Surrogate-model predictions

compound  functional  remark  interfacial work of separation [J m-2]
orthorhombic CaNb₂O₄ (010) with a fcc Al (111) overlayer  surrogate r2SCAN+rVV10  this method failed a lab check: work of separation  1.01
tetragonal GeO₂ (100) with a rhombohedral Bi₄Te₃ (101̄4) overlayer  surrogate r2SCAN+rVV10  -  0.4
Fd-3m C(110) on Fm-3m SrO(100)  surrogate r2SCAN+rVV10  -  0.66
rhombohedral Ni₃Se₂ (101̄1) with a hexagonal Hf (101̄1) overlayer  surrogate r2SCAN+rVV10  -  3.27
hexagonal Ta₅N₆ (101̄0) with a cubic ZrB₁₂ (100) overlayer  surrogate r2SCAN+rVV10  -  4.22
trigonal SiTe₂ (101̄0) with an α-MoGe₂ (001) overlayer  surrogate r2SCAN+rVV10  -  1.92
tetragonal Ba₃SiO₅ (001) with a CsCl-type NdZn (100) overlayer  surrogate r2SCAN+rVV10  this method failed a lab check: work of separation  1.15
rhombohedral Bi₂Te₂Se (0001) with a bcc Mo (110) overlayer  surrogate r2SCAN+rVV10  this method failed a lab check: work of separation  1.82
SiO₂ (110) (I4̄2d) with a tetragonal Ba₂OTe (001) overlayer  surrogate r2SCAN+rVV10  -  1.62
NiAl (110) bonded to Ga-terminated Ti₂GaC (0001)  surrogate r2SCAN+rVV10  this method has passed no lab check, and failed one on pairs that react  2.75
rock-salt LiH (100) with a cubic RbCl (100) overlayer  surrogate r2SCAN+rVV10  -  0.17
cubic LiBr (100) with an orthorhombic SiS₂ (010) overlayer  surrogate r2SCAN+rVV10  -  0.25